Within ML-r2SCANh, O48 Ru1 Sn15 Zn16 (space group R3) is found to have a predicted band gap Eg of 1.44 eV.
RhSi on top of AlAs(001) was studied in ML-r2SCAN meta-GGA, where its interface energy per unit area equals 1.30 J/m2.
The (112) surface of Sc4CSe3 (space group I4/mmm) was studied in ML-r2SCAN meta-GGA, where its work function equals 2.98 eV.
Within ML-r2SCAN+rVV10, C13H9CuF5O (space group P-1) is found to have a conduction-band effective mass of 16.0 mₑ.
Within ML-r2SCAN meta-GGA, a-Ge₁₇As₁₃Se₇₀ (at.%) (remark: a learned potential made the glass) is found to have a low-frequency dielectric constant of 8.5.
Within ML-r2SCAN+rVV10, the (011̄5) face of Ni2 Sc1 Ti2 (space group R3̄m) is found to have a surface energy γ of 1.89 J/m2.
The (101̄0) face of manganese sulfide (space group P6₃mc) was studied in ML-r2SCAN+rVV10, where its E_vac − E_VBM equals 5.94 eV.
Within ML-r2SCAN+rVV10 with HSE06 band edges, P63/mmc Cr2AlC(0001) on Fm-3m BaS(100) (remark: this method failed a lab check) is found to have an n-type Schottky barrier height of 0.16 eV.
Within ML-DFT (PBEsol), N1 Y2 Zn1 (space group P6₃/mmc) is found to have a ΔEf of -0.96 eV/atom.
Within ML-HSE06 + SOC, the junction between In₀.₅Al₀.₁₈₇₅Ga₀.₃₁₂₅As and Al₀.₇₅Ga₀.₂₅As₀.₅Sb₀.₅ (substrate: GaAs(001)) (remark: this method failed a lab check) is found to have a CBO (second layer relative to the first layer) of 0.37 eV.
Within ML-r2SCAN+rVV10, Cs2 Pd3 Se5 (space group Pm3̄m) (evaluated at temperature T = 300 K) is found to have an isotopically pure lattice thermal conductivity of 1.28 W/mK.
Within ML-r2SCAN meta-GGA, Mn1 Sn2 Zr1 (space group Immm) is found to have a ΔEf of -0.28 eV/atom.
La1 Mo1 S4 (space group Cmcm) was studied in ML-HSE06 hybrid DFT, where its predicted band gap Eg equals 0.16 eV.
Au4 Ga1 (space group Pnma) was studied in ML-r2SCAN meta-GGA, where its bulk elastic modulus equals 127 GPa.
Within ML-HSE06 on a learned potential's paths, interstitial gallium (Gaᵢ) diffusion in Ga4 Sb3 Se4 (space group P312) (ion charge: 2, path: the easiest) is found to have a migration energy barrier of 0.59 eV.
Within ML-r2SCAN+rVV10 with HSE06 band edges, a film of Ru₂B₃(101̄1) [P6₃/mmc] on K₂PtS₂(011) [Immm], coincidence cell 2 (remark: this method failed a lab check) is found to have an n-type Schottky barrier height of 0.80 eV.
Ba1 Ge1 Li2 S1 Te3 (space group Cmc2₁) was studied in ML-r2SCAN+rVV10, where its hole effective mass mp* equals 0.65 mₑ.
Ga7 Mg3 Sc1 Te16 Zn1 (space group P4̄) was studied in ML-r2SCAN meta-GGA, where its bulk elastic modulus equals 28.8 GPa.
Within ML-DD-RSH-CAM, V_S in Ag2 Cd1 S2 Se2 Ti1 (space group C2) (remark: further charges may be stable) is found to have an acceptor ionization energy (0/1-) of 1.83 eV.
La_Sr in Mo2 O7 Sr1 (space group P2₁) was studied in ML-HSE06 hybrid DFT (remark: further charges may be stable), where its trap level Et − Ev (1+/0) equals 4.19 eV.
Within ML-r2SCAN meta-GGA, the (101̄0) face of Mn1 Pt3 Ru5 W2 (space group P6̄m2) is found to have a surface energy γ of 2.53 J/m2.
Within ML-r2SCAN with HSE06 band edges, O vacancy in Rb2Sn(PO4)2 (space group P-3) (remark: further charges may be stable) is found to have a trap level Et − Ev (1+/0) of 2.36 eV.
Cl6 Li1 Mn1 Tl1 (space group P312) was studied in ML-r2SCAN+U+rVV10, where its conduction-band effective mass equals 0.51 mₑ.
Within ML-HSE06 hybrid DFT, the (102) face of Cl2 F7 O1 Sc1 (space group I4̄) (from the bulk band edges) is found to have an E_vac − E_VBM of 9.78 eV.